# Machine-learning estimates for materials that may not exist (not first-principles results)

ML-DFT (r2SCAN) gives Y3Al16V21 in P-62m a universal anisotropy index A^U of 0.125. ML-hybrid DFT (HSE06) gives Sb on Ge's site in Y3CuGeSe7 in P63 (remark: further charges may be stable) a (0/−) acceptor level below the conduction band of 0.69 eV.